Estimates from a network trained on simulations for real and hypothetical materials (not calculations)

We ran ML-r2SCAN+rVV10 on Mo(110)/WO3(001) (remark: this method failed a lab check) and found that its work of separation (WoS) is 1.9 J m-2.
We ran ML-DFT (r2SCAN) on largely disordered LaSr on amorphous HfSiO4 (remark: a learned potential made the glass; this method failed a lab check) and found that its eWF is 3.6 eV.
We ran ML-r2SCAN with HSE06 band edges on F on O's site in BaCu2O2 [I41/amd] (remark: further charges may be stable) and found that its charge-state transition level (1+/0) referenced to the VBM is 1.8 eV.
When MgZn3Si4P8 [P-4] is calculated with ML-r2SCAN+rVV10, the effective hole mass is 0.6 mₑ.
We ran ML-DFT (r2SCAN) on RuSi15B8P8 [C2] and found that its effective hole mass is 0.6 mₑ.
We ran ML-DFT (r2SCAN) on Pd2La6Ce [No. 71] and found that its heat of formation is -0.3 eV per atom.
When Os(0001) on SiO2(100) (rutile structure) is calculated with ML-r2SCAN+rVV10 (remark: this method failed a lab check), the work of separation (WoS) is 0.5 J m-2.
When the (132) facet of ordered Na0.5Li0.5Ca2SbO [No. 25] (from the bulk band edges) is calculated with ML-hybrid DFT (HSE06), the IP is 3.0 eV.
When the β-Al0.25Ga1.75O3/β-Ga2O3 heterojunction, pseudomorphic on β-Al1.5In0.25Ga0.25O3(001) is calculated with an ML model of a dielectric-dependent hybrid+SOC (remark: this method failed a lab check), the valence band offset of β-Al0.25Ga1.75O3 with respect to β-Ga2O3 is 0.0 eV.
We ran ML-BEEF-vdW, on RPBE's structures on the (112) facet of Be3HfO4 [No. 121] and found that its BEEF-vdW hydrogen adsorption energy E_ads is -0.6 eV.
We ran ML-DFT (r2SCAN) on a dilute Ru solute in fcc gallium and found that its enthalpy of dissolution of the solute from its elemental form is -0.6 eV.
We ran ML-r2SCAN+rVV10 on Pu3SeBr3Cl4 [P3m1] and found that its effective hole mass is 23 mₑ.
When Zn2ZrGa6 [No. 191] is calculated with ML-DFT (r2SCAN), the bulk modulus B0 is 81 GPa.
We ran an ML model of a learned potential on a-Al0.53Si0.47O1.262N0.315 and found that its density is 2.7 g/cc.
We ran ML-DFT (r2SCAN) on the (001) facet of tantalum oxynitride [No. 14] (from the bulk band edges) and found that its IP is 7.3 eV.
We ran ML-r2SCAN+rVV10 on monolayer ZrS3 on Ir(100) and found that its rigid work of separation is 3.2 J m-2.